ML estimates (not first-principles results):

We ran ML-r²SCAN on Ca1 F1 Ga1 Li1 Nb1 (P4/nmm, no. 129) and found that its bulk modulus is 70 GPa.

When Ni1 Ti2 W1 (P4/mmm, no. 123) is calculated with ML-r²SCAN, the bulk modulus is 181 GPa.

When Co2 Cs4 O5 Rb2 (P4<sub>2</sub>/mnm, no. 136) is calculated with ML-r²SCAN+U, the bulk modulus is 31 GPa.

We ran ML-r²SCAN+D4 on B4 La3 Sr1 (P222<sub>1</sub>, no. 17) and found that its bulk modulus is 36 GPa.

When Au1 F6 Pb26 Rb1 Rh1 Se26 (R3, no. 146) is calculated with ML-r²SCAN, the bulk modulus is 34 GPa.

When N1 Th1 Zr2 (P4/nmm, no. 129) is calculated with ML-r²SCAN+rVV10, the bulk modulus is 117 GPa.

We ran ML-r²SCAN on Be3Al2WO9 (P-3m1) and found that its bulk modulus is 238 GPa.

When As2 Ba4 Te1 (I-42d, no. 122) is calculated with ML-r²SCAN, the bulk modulus is 32 GPa.

We ran ML-r²SCAN on Sr16Hf3Se14S8 (P1) and found that its bulk modulus is 46 GPa.

When Ba8 Po5 S5 Se6 Sn4 (P-1, no. 2) is calculated with ML-r²SCAN+rVV10, the bulk modulus is 32 GPa.

We ran ML-r²SCAN on Mn1 Pd1 Pt1 (Imm2, no. 44) and found that its bulk modulus is 180 GPa.

We ran ML-r²SCAN on Cu2 Ti1 Zn4 (Cmmm, no. 65) and found that its bulk modulus is 115 GPa.

We ran ML-r²SCAN on SrMnGe (P4/nmm) and found that its bulk modulus is 47 GPa.

When Hf5 N5 O1 V4 (Pmmm, no. 47) is calculated with ML-r²SCAN, the bulk modulus is 237 GPa.

We ran ML-r²SCAN on Ru3 Sc5 (P6/mmm, no. 191) and found that its bulk modulus is 106 GPa.

We ran ML-r²SCAN on Ag2 As2 K1 Na3 (Pm, no. 6) and found that its bulk modulus is 28 GPa.